- Xe(100) [Fm-3m]/BeS(110) [F-43m] stack: ML-r²SCAN+rVV10 (remark: this method failed a lab check) work of separation 0.1 J/m²
- BaSnF6(01-12)/SnTe(110) interface: ML-r²SCAN+rVV10 (remark: this method failed a lab check) work of separation 0.3 J/m²
- NbN(10-11) [P-6m2]/InBr(010) [Cmcm] stack: ML-r²SCAN+rVV10 (remark: this method failed a lab check) work of separation 1.7 J/m²
- TiC(100) [Fm-3m]/LaAsTe(101) [Pnma] stack: ML-r²SCAN+rVV10 (remark: this method failed a lab check) work of separation 0.8 J/m²
- V$_{3}$Sb(110) [Pm-3n]/TiN(100) [Fm-3m] stack: ML-r²SCAN+rVV10 (remark: this method failed a lab check) work of separation 3.6 J/m²
- Im-3m Li(110) on I4/mcm CuAl2(110): ML-r²SCAN+rVV10 (remark: this method failed a lab check) work of separation 1.9 J/m²
- Pb$_{2}$ZrTiO$_{6}$(100) [I4mm] [perovskite (110)]/BiTi$_{8}$O$_{7}$(010) [Cmmm] stack: ML-r²SCAN+rVV10 (remark: this method failed a lab check) work of separation 2.2 J/m²
- FeNi$_{3}$(110) [Pm-3m]/Ge(111) [Fd-3m] stack: ML-r²SCAN+rVV10 (remark: this method failed a lab check) work of separation 3.3 J/m²